Estimates for ideal, clean interfaces

[estimated r2SCAN+rVV10] Fm-3m YSe(100) on Pnma AlO2H(100) (remark: this method failed a lab check: work of separation): work of separation (WoS) = 0.47 J m-2
[estimated r2SCAN+rVV10] film of Zr(0001) on sinoite-type Si₂N₂O(110) (remark: this method failed its lab check): interfacial cleavage energy = 2.86 J m-2